Approximate values from a learned model for known or invented materials (not first-principles results):

[ML-r²SCAN+rVV10 with HSE06 band edges] SiSeS [P2₁/c], O dopant on a Si site (remark: further charges may be stable): (1+/0) charge transition level above the VBM = 0.8 eV
[ML-revTPSS] IrPd₆Si₂ [Immm]: ΔE_f = -0.5 eV/atom
[ML-r²SCAN+rVV10] bilayer YSe3 (remark: this method failed a lab check): work of adhesion = 0.37 J/m2
[ML-DFT-r2SCAN] Cu₁₂P₅ [I4/m]: predicted band gap = 0.0 eV